Surrogate-model predictions for materials that may not exist

When Cs4F10Ti (space group C2) is calculated with ML-r2SCAN meta-GGA (remark: without LO-TO splitting), the highest Γ-point phonon frequency is 643 cm^-1. We ran ML-r2SCAN+rVV10 on ruthenium disulphide (space group P6_3/mmc) (remark: without LO-TO splitting) and found that its highest Γ-point phonon frequency is 455 cm^-1. We ran ML-r2SCAN+rVV10 on Li3TaTe4 (space group P-43m) (remark: without LO-TO splitting) and found that its highest Γ-point phonon frequency is 338 cm^-1. When Pd3Si (space group Pm-3m) is calculated with ML-r2SCAN meta-GGA (remark: without LO-TO splitting), the highest Γ-point phonon frequency is 265 cm^-1. We ran ML-r2SCAN meta-GGA on BaLi2CaIn2F12 (space group P-1) (remark: without LO-TO splitting) and found that its highest Γ-point phonon frequency is 556 cm^-1. We ran ML-r2SCAN+rVV10 on K2S2 (space group P-62m) (remark: without LO-TO splitting) and found that its highest Γ-point phonon frequency is 483 cm^-1. When Ge2O7Si2 (space group C2) is calculated with ML-r2SCANh (remark: without LO-TO splitting), the highest Γ-point phonon frequency is 1153 cm^-1. When Co2N2Pt (space group C2/m) is calculated with ML-r2SCAN+rVV10 (remark: without LO-TO splitting), the highest Γ-point phonon frequency is 938 cm^-1.